Surrogate-model predictions

1. Pnnm Zr2Se(100) on I4/mmm La2O2Te(101): ML-predicted r2SCAN+rVV10 (remark: this method failed a lab check: work of separation) work of interfacial separation 0.71 J m-2
2. Ibam SiS2(010) on P-3m1 CaMg2Bi2(0001): ML-predicted r2SCAN+rVV10 work of interfacial separation 0.24 J m-2
3. monoclinic TiO (201) on top of cubic Li₂S (110): ML-predicted r2SCAN+rVV10 (remark: this method failed a lab check: work of separation) work of interfacial separation 1.02 J m-2
4. hexagonal Os (101̄1) on top of rhombohedral Ni₃C (011̄2): ML-predicted r2SCAN+rVV10 work of interfacial separation 5 J m-2
5. tetragonal ZrH₂ (112) on top of cubic Ti₃AlN (100): ML-predicted r2SCAN+rVV10 work of interfacial separation 2.28 J m-2
6. Pm-3n Nb3Au(100) on Fm-3m Ni(100): ML-predicted r2SCAN+rVV10 work of interfacial separation 4.19 J m-2
7. cubic NiMnSb (110) on top of cubic VH₂ (110): ML-predicted r2SCAN+rVV10 work of interfacial separation 2.63 J m-2
8. hexagonal Ti₅Si₃ (101̄1) on top of tetragonal AgInSe₂ (101): ML-predicted r2SCAN+rVV10 (remark: this method failed a lab check: work of separation) work of interfacial separation 2.55 J m-2
9. tetragonal TaO₂ (110) on top of hexagonal Ti₂GaN (0001): ML-predicted r2SCAN+rVV10 work of interfacial separation 3.69 J m-2
10. Cu (001) deposited on YTaO₄ (010): ML-predicted r2SCAN+rVV10 (remark: this method failed a lab check: a work of adhesion's change between two substrates) work of separation (WoS) 0.87 J m-2
11. cubic Ni₃Ge (100) on top of cubic C (110): ML-predicted r2SCAN+rVV10 (remark: this method failed a lab check: work of separation) work of interfacial separation 5.25 J m-2
12. trigonal Ta₂C (011̄1) on top of cubic ZrRh₃ (100): ML-predicted r2SCAN+rVV10 work of interfacial separation 5.22 J m-2
13. cubic MgAu (110) on top of cubic LuIr₂ (111): ML-predicted r2SCAN+rVV10 work of interfacial separation 2.88 J m-2
14. cubic NdPt₂ (110) on top of cubic Ba₂MgWO₆ (110): ML-predicted r2SCAN+rVV10 (remark: this method failed a lab check: work of separation) work of interfacial separation 1.88 J m-2
15. hexagonal Be (101̄0) on top of hexagonal WSe₂ (0001): ML-predicted r2SCAN+rVV10 (remark: this method failed a lab check: work of separation) work of interfacial separation 0.38 J m-2
16. P4mm PbTiO3(210) on I-42m Cu2HgSiTe4(001): ML-predicted r2SCAN+rVV10 work of interfacial separation 0.87 J m-2
17. cubic Co₂MnSi (110) on top of cubic PtIn₂ (110): ML-predicted r2SCAN+rVV10 work of interfacial separation 2.65 J m-2
18. orthorhombic RuB₂ (100) on top of cubic PbF₂ (111): ML-predicted r2SCAN+rVV10 (remark: this method failed a lab check: work of separation) work of interfacial separation 1.06 J m-2
19. trigonal ThCu₂P₂ (0001) on top of cubic PbF₂ (111): ML-predicted r2SCAN+rVV10 work of interfacial separation 0.82 J m-2
20. P4/mmm MnPt(101) on I41/amd Sn(100): ML-predicted r2SCAN+rVV10 work of interfacial separation 2.2 J m-2
21. Pnma NiSi(001) on Fm-3m Cu(111): ML-predicted r2SCAN+rVV10 work of interfacial separation 3.1 J m-2
22. cubic NiSi₂ (111) on top of GaSe (0001) (P6̄m2): ML-predicted r2SCAN+rVV10 (remark: this method failed a lab check: work of separation) work of interfacial separation 0.34 J m-2
23. monoclinic Zn₃Mo₂O₉ (001) on top of tetragonal SrZnF₄ (112): ML-predicted r2SCAN+rVV10 work of interfacial separation 1.05 J m-2
24. tetragonal CoSn₂ (101) on top of tetragonal V₃B₂ (110): ML-predicted r2SCAN+rVV10 work of interfacial separation 3.66 J m-2